Estimates, from a fitted model

For each compound: ML-estimated average atomic volume [Å^3]; ML-estimated bulk modulus [GPa]; ML-estimated thermal conductivity κ [W/mK]; ML-estimated melting point [K]; ML-estimated enthalpy of formation [eV per atom]
C11H4F3CsS: 13.12 11.4 1.8 593 -0.37
InPI3H8C5: 17.51 9.6 1.6 497 -0.10
LiH7C5O2: 8.77 14.7 2.4 424 -0.44
CsSeCl3 (P63/mmc): 31.6 10.0 0.45 568 -1.3
Cs3Mo2S7Br: 31.7 14.2 0.77 951 -1.1
SrTbAgTe3: 30.5 39.6 0.8 1424 -1.4
AsCu6NbS8: 18.99 64 2.1 1182 -0.47
Ba5Fe3F19: 15.15 50 2.1 1124 -3.5
Cs4ZnW3O12: 19.83 31.3 1.1 1158 -2.3
Cs3AuO3 (P42/mnm, no. 136): 26.1 26.2 0.76 936 -1.2
Ba2Tl6PBrO13: 16.55 81 1.0 1310 -1.6
VFeSe2O8: 13.05 51 2.2 909 -1.5
F3Pt2S2: 16.29 41.4 5.2 724 -1.0
GaBi2H15C5I4 (P21/c, no. 14): 17.05 10.4 1.2 465 -0.08
BaC6ON2H6Cl2: 13.03 14.5 1.6 610 -0.48
Sr5(SiSb)2: 32.7 38.1 1.0 1572 -0.78
SbAlOs: 18.80 153 15 1797 -0.25
EuSbF7: 14.96 35.5 1.9 832 -3.1
PrInS2Se: 24.3 65 1.1 1352 -1.5
NaCuV2HO7: 11.84 55 2.1 1050 -2.0
Cu3NdBi2 (P-3m1, no. 164): 20.7 74 16 1157 -0.34
Li8C4NBrO2F2: 12.02 36.2 2.0 896 -1.5
IrTe6Cl3: 29.0 28.8 1.0 801 -0.38
NaHf2FeF11: 14.06 59 1.5 1107 -3.6
Rb2ReGaP5: 24.8 30.9 2.2 1186 -0.49
NdSrZn: 34.3 26.1 8 926 -0.21
Yb2Zr2O7: 12.62 182 2.5 2542 -3.8
Co2Ge2F: 13.16 120 14 1114 -0.69
Rb3As2.1Sb4.9: 38.3 15.1 0.75 773 -0.34
CaSb2HF13: 14.92 15.8 1.4 557 -2.7
LiCoMnF6: 11.20 57 2.4 996 -2.7
Ho4Ga21Mn10: 16.06 97 14 1242 -0.36